Output of a DFT surrogate for known or invented materials (not calculations):

I4/mmm Ba2ZnN2(110) on Pnma SrTa2O6(001) by ML-r2SCAN+rVV10 with HSE06 band edges → valence offset (film less substrate) 3.0 eV
hexagonal AgCoO2(0001)/hexagonal WS2(0001) junction by ML-r2SCAN+rVV10 with HSE06 band edges → valence offset (film less substrate) -0.2 eV
rhombohedral La4Ti3O12(0001)/rhombohedral MgB9N(0001) junction by ML-r2SCAN+rVV10 with HSE06 band edges → valence offset (film less substrate) -2.9 eV
tetragonal AgAlS2(101)/monoclinic LaNbO4(010) junction by ML-r2SCAN+rVV10 with HSE06 band edges → valence offset (film less substrate) 2.5 eV